Machine-learning estimates for possibly hypothetical materials (not first-principles results)

the junction between Ga0.8125In0.1875N and Al0.6875In0.3125N on a (10−10) AlN substrate was studied in ML-HSE06 with spin–orbit coupling (remark: this method failed a lab check), where its VBM of In0.1875Ga0.8125N relative to In0.3125Al0.6875N equals 0.27 eV.
the junction between AlP0.875As0.125 and Mg0.6875Hg0.3125S on a (001) AlP0.625Sb0.375 substrate was studied in ML-HSE06 with spin–orbit coupling (remark: this method failed a lab check), where its VBM of AlAs0.125P0.875 relative to Hg0.3125Mg0.6875S equals 0.97 eV.